Surrogate-model predictions

Compound & Case & Method & Remark & Trap depth Ec − Et (-1/-3) [eV] \\
\hline
baddeleyite-type HfO2 & H–C defect pair (H(i)–C(i)) & ML-estimated HSE06 & shallow levels aren't counted & 0.9 \\